{"compound": "Zr2TiRh5B2", "space_group": "P4/mbm", "method": "ML-DFT (r2SCAN)", "elastic constant C66 [GPa]": 100}